Neural-network predictions

[ML-r2SCAN+rVV10] non-crystalline Si0.56La0.35Mg0.05B0.04Ox (remark: a learned potential made the glass): energy of formation from the elements = -3.28 eV per atom
[ML-r²SCAN] a-Fe0.5Co0.28Nb0.22 (remark: a learned potential made the glass): energy of formation from the elements = 0.10 eV per atom
[ML-r2SCAN+rVV10] non-crystalline tin gallium indium oxide (Ga/(Sn+Ga+In) = 0.39, In/(Sn+Ga+In) = 0.21) (remark: a learned potential made the glass): energy of formation from the elements = -1.84 eV per atom
[ML-r2SCAN+rVV10] non-crystalline Al0.54H0.46 (2.090 g/cm3) (remark: a learned potential made the glass): energy of formation from the elements = -0.02 eV per atom
[ML-r²SCAN] a-Fe0.62B0.38 (remark: a learned potential made the glass): energy of formation from the elements = -0.04 eV per atom
[ML-r2SCAN+rVV10] non-crystalline silicon lanthanum oxynitride (Si0.76La0.24O0.578N0.868) (remark: a learned potential made the glass): energy of formation from the elements = -2.00 eV per atom
[ML-r2SCAN+rVV10] non-crystalline Zn0.65La0.2Ta0.15Ox (remark: a learned potential made the glass): energy of formation from the elements = -2.38 eV per atom
[ML-r2SCAN+rVV10] non-crystalline Se0.44Ag0.29As0.27 (remark: a learned potential made the glass): energy of formation from the elements = -0.03 eV per atom
[ML-r2SCAN+rVV10] amorphous Al50Hf50 oxynitride with 44% N (remark: a learned potential made the glass): energy of formation from the elements = -2.57 eV per atom
[ML-r2SCAN+rVV10] non-crystalline Se0.68Hf0.16Ta0.16 (remark: a learned potential made the glass): energy of formation from the elements = -1.08 eV per atom
[ML-r2SCAN+rVV10] non-crystalline Zr0.95Al0.05Ox (remark: a learned potential made the glass): energy of formation from the elements = -3.64 eV per atom
[ML-r2SCAN+rVV10] non-crystalline Ti0.61Si0.32B0.07Ox (remark: a learned potential made the glass): energy of formation from the elements = -3.11 eV per atom